crystal  space group  method  figure of merit ρλ along the optimal transport axis [×10⁻¹⁶ Ω m²]
Te₅Fe₆Al  Immm  ML-DFT (r2SCAN)  28.4
Sc5Ir3Ru2O10  Cmmm  ML-DFT (r2SCAN)  14.4